Machine-learning estimates, not calculations

At the ML-r2SCAN+rVV10 level, the hexagonal Zr (0001)/cubic ZnGa2O4 (111) interface (remark: this method failed a lab check: work of separation) shows a work of separation (WoS) of 3.96 J m⁻².

According to ML-r2SCAN+rVV10, R3c BiFeO3(11-20) on Ia-3 Pr2O3(110) has a work of separation (WoS) of 1.84 J m⁻².

According to ML-r2SCAN+rVV10, I41/amd Sn(101) on Immm CsS(010) (remark: this method failed a lab check: work of separation) has a work of separation (WoS) of 0.41 J m⁻².

According to ML-r2SCAN+rVV10, the CsCl-type PrMg (100)/cubic ScS (100) interface has a work of separation (WoS) of 1.16 J m⁻².

At the ML-r2SCAN+rVV10 level, the cubic VH2 (111)/tetragonal Sn (101) interface shows a work of separation (WoS) of 1.04 J m⁻².

According to ML-r2SCAN+rVV10, the hexagonal Mg (0001)/rhombohedral BaGeF6 (11-20) interface (remark: this method failed a lab check: work of separation) has a work of separation (WoS) of 0.41 J m⁻².

According to ML-r2SCAN+rVV10, P42/mnm SnO2(110) on Pnma Ca3SiO(001) has a work of separation (WoS) of 2.24 J m⁻².

At the ML-r2SCAN+rVV10 level, the tetragonal Zr3GeO8 (001)/NaCl-type TbN (100) interface shows a work of separation (WoS) of 1.78 J m⁻².

According to ML-r2SCAN+rVV10, Fm-3m Li3Sb(100) on P42/nmc ZrO2(100) has a work of separation (WoS) of 1.37 J m⁻².

At the ML-r2SCAN+rVV10 level, the hexagonal TaB2 (10-12)/orthorhombic TiSi (001) interface shows a work of separation (WoS) of 4.43 J m⁻².

At the ML-r2SCAN+rVV10 level, the hexagonal Hf2S (0001)/cubic TiRu (110) interface shows a work of separation (WoS) of 4.38 J m⁻².

At the ML-r2SCAN+rVV10 level, the AlB2-type ThNi2 (10-10)/cubic TiN (100) interface shows a work of separation (WoS) of 2.56 J m⁻².

According to ML-r2SCAN+rVV10, P42/n Hf3Ge(100) on Fm-3m LiCl(100) (remark: this method failed a lab check: work of separation) has a work of separation (WoS) of 0.71 J m⁻².

According to ML-r2SCAN+rVV10, Pnma La2TiO5(001) on F-43m BP(110) has a work of separation (WoS) of 1.05 J m⁻².

According to ML-r2SCAN+rVV10, the hexagonal LaGa2 (10-11)/cubic RuSi (110) interface (remark: this method failed a lab check: work of separation) has a work of separation (WoS) of 2.7 J m⁻².

According to ML-r2SCAN+rVV10, the tetragonal BaNb4O6 (100)/cubic CuI (100) interface (remark: this method failed a lab check: work of separation) has a work of separation (WoS) of 1.24 J m⁻².